Estimates for ideal, clean interfaces

Q: What does ML-r2SCAN+rVV10 give for P6<sub>3</sub>/mmc NbSe<sub>2</sub>(0001)/Fm-3m Co<sub>2</sub>MnGe(111)?
A: The work of separation W<sub>sep</sub> is 2 J/m2.

Q: What does ML-r2SCAN+rVV10 give for P6<sub>3</sub>/mmc Nb<sub>2</sub>GaC(10-10)/P2/c GdTaO<sub>4</sub>(010) (remark: this method failed a lab check: work of separation)?
A: The work of separation W<sub>sep</sub> is 0.9 J/m2.

Task: estimate the ML-r2SCAN+rVV10 result for Cmcm Zr<sub>3</sub>AlN(001)/C2/m Ti<sub>8</sub>Se<sub>3</sub>(20-1).
Answer: work of separation W<sub>sep</sub> 3.5 J/m2

Q: What does ML-r2SCAN+rVV10 give for Pmmn Ag<sub>3</sub>Sn(001)/I4/mmm TiAl<sub>3</sub>(101)?
A: The work of separation W<sub>sep</sub> is 2.4 J/m2.

Task: estimate the ML-r2SCAN+rVV10 result for R-3 Te<sub>4</sub>O<sub>9</sub>(0001)/R-3m TlBiTe<sub>2</sub>(0001).
Answer: work of separation W<sub>sep</sub> 0.4 J/m2

Q: What does ML-r2SCAN+rVV10 give for R-3m B<sub>13</sub>C<sub>2</sub>(01-12)/Fm-3m Ag(100)?
A: The work of separation W<sub>sep</sub> is 2.3 J/m2.

Q: What does ML-r2SCAN+rVV10 give for Pnma YScO<sub>3</sub>(110)/R-3m Ba<sub>3</sub>P<sub>2</sub>O<sub>8</sub>(0001)?
A: The work of separation W<sub>sep</sub> is 1.2 J/m2.

Task: estimate the ML-r2SCAN+rVV10 result for Fd-3m ZnAl<sub>2</sub>O<sub>4</sub>(110)/F-43m AlP(110).
Answer: work of separation W<sub>sep</sub> 1.8 J/m2

Task: estimate the ML-r2SCAN+rVV10 result for Fm-3m LaMg<sub>3</sub>(100)/I4/mmm Ca<sub>4</sub>Sb<sub>2</sub>O(001) (remark: this method failed a lab check: work of separation).
Answer: work of separation W<sub>sep</sub> 0.8 J/m2

Task: estimate the ML-r2SCAN+rVV10 result for R3m CsGeI3(11-20) on Pmc21 ScAlN2(010) [wurtzite (10-10)].
Answer: work of separation W<sub>sep</sub> 1.4 J/m2

Q: What does ML-r2SCAN+rVV10 give for P63/mmc NiSb(10-11) on P21/c SrNb2O6(011) (remark: this method failed a lab check: work of separation)?
A: The work of separation W<sub>sep</sub> is 1.1 J/m2.

Q: What does ML-r2SCAN+rVV10 give for Pm-3m YMg(110)/P6<sub>3</sub>/mmc Ti<sub>3</sub>SiC<sub>2</sub>(0001)?
A: The work of separation W<sub>sep</sub> is 3.2 J/m2.

Q: What does ML-r2SCAN+rVV10 give for Ni(001)/NaTaO<sub>3</sub>(010) (orthorhombic perovskite type) (remark: this method failed a lab check: a work of adhesion's change between two substrates)?
A: The work of separation W<sub>sep</sub> is 0.8 J/m2.

Q: What does ML-r2SCAN+rVV10 give for Ia-3 Lu<sub>2</sub>O<sub>3</sub>(110)/Pnma Mg<sub>2</sub>SiO<sub>4</sub>(010)?
A: The work of separation W<sub>sep</sub> is 1.8 J/m2.

Task: estimate the ML-r2SCAN+rVV10 result for Fm-3m CdF<sub>2</sub>(111)/F-43m AlP(111)A.
Answer: work of separation W<sub>sep</sub> 1.9 J/m2

Q: What does ML-r2SCAN+rVV10 give for Pm-3n Nb3Ge(111) on Fm-3m NiSi2(111)?
A: The work of separation W<sub>sep</sub> is 3.6 J/m2.